Surrogate-model predictions for real and hypothetical materials

With ML-r2SCAN with HSE06 band edges, we obtain for Ta3Au on BeTe(001) (remark: this method failed a lab check) an electron Schottky barrier of 1.96 eV. Calculations on the ScPd/InP(100) contact with ML-r2SCAN with HSE06 band edges (remark: this method failed a lab check) yield an electron Schottky barrier of 0.13 eV.